Estimated by a model fitted to DFT

P63/mmc MoTe2(0001) on Pnma Sr2Ge(100) / estimated r2SCAN+rVV10 / work of separation: 0.64 J/m²
TiSi₂ (001) [Cmcm] grown on Pd₂Si (101̄0) [P6̄2m] / estimated r2SCAN+rVV10 / work of separation: 3.13 J/m²
P6/mmm SrPd5(10-10) on Cmce CoGe2(110) / estimated r2SCAN+rVV10 / work of separation: 3.67 J/m²
Ba₃Nb₂O₈ (011̄2) [R3̄m] grown on SmSI (0001) [R3̄m] / estimated r2SCAN+rVV10 / work of separation: 0.3 J/m²
ZrIr₃ (111) [Pm3̄m] grown on MgCu₂ (111) [Fd3̄m] / estimated r2SCAN+rVV10 / work of separation: 4.02 J/m²
CrB (111) [Cmcm] grown on VN (100) [Fm3̄m] / estimated r2SCAN+rVV10 / work of separation: 2.2 J/m²
Ba₃In₂O₆ (001) [I4/mmm] grown on La₂Hf₂O₇ (110) [Fd3̄m] / estimated r2SCAN+rVV10 / work of separation: 0.84 J/m²
Li (110)–Ga-terminated Ti₂GaC (0001) interface / estimated r2SCAN+rVV10 (remark: this method has passed no lab check, and failed one on pairs that react) / work of separation: 2.04 J/m²
Pd (100) [Fm3̄m] grown on AgInSe₂ (101) [I4̄2d] / estimated r2SCAN+rVV10 (remark: this method failed a lab check: work of separation) / work of separation: 2.15 J/m²
PbTiO₃ (100) [P4mm] grown on TiO₂ (101) [I4₁/amd] / estimated r2SCAN+rVV10 / work of separation: 0.99 J/m²
Ga (010)–PbWO₄ (001) interface / estimated r2SCAN+rVV10 (remark: this method failed a lab check: a work of adhesion's change between two substrates) / work of separation: 0.5 J/m²
Ir (111) [Fm3̄m] grown on Al₅C₃N (0001) [P6₃/mmc] / estimated r2SCAN+rVV10 (remark: this method failed a lab check: work of separation) / work of separation: 2.37 J/m²